* CoAl/CdSe(0001) Schottky junction: ML-r2SCAN meta-GGA interfacial energy γ 0.96 J/m²
* cubic GaSb(110)/Tm2WO6(001) [P2/c]: ML-r²SCAN+rVV10 with HSE06 band edges (remark: 4f levels left out) valence band lineup (film measured from the substrate) 3.94 eV
* Ti3SnGe2O9 [Pmc21]: ML-r²SCAN+U (remark: without LO-TO splitting) highest optical phonon frequency at Γ 843 cm⁻¹
* La2BN3 [P21/c]: ML-HSE06 hybrid DFT estimated band gap 2.32 eV
* tetragonal YSi2(001) on top of tetragonal TeO2(101): ML-r²SCAN+rVV10 with HSE06 band edges (remark: this method failed a lab check) electron injection barrier 1.38 eV
* glassy 78.3SnO2–5.8In2O3–10.6HfO2–5.3WO3 (mol%): ML-r²SCAN+rVV10 (remark: a learned potential made the glass) energy of formation ΔEf -1.96 eV/atom
* Li2CaGaNiS4 [R3m], neutral Ni vacancy, Ni-rich: ML-r²SCAN+rVV10 defect formation enthalpy ΔHf 0.52 eV
* Zn9SnS10 [C2]: ML-r2SCAN meta-GGA mean κ_lat at 300 K with no phonon–isotope scattering (r2SCAN phonon BTE) 6.2 W m⁻¹ K⁻¹
* ordered Ba0.5Sr0.5Ga2Sn3 [Pnma]: ML-r2SCAN meta-GGA bare plasma frequency ωpl 2.60 eV
* Ca3Ti6Ga4N2O18 [P4/mmm]: ML-r²SCANh low-frequency dielectric constant 35.1
* BaIrI4 [C2/c], neutral Ba vacancy, in the barium-rich limit: ML-r2SCAN meta-GGA defect formation enthalpy ΔHf 6.33 eV
* monolayer GaS on Zn(10-10): ML-r²SCAN+rVV10 with HSE06 band edges (remark: this method failed a lab check) electron injection barrier 0.74 eV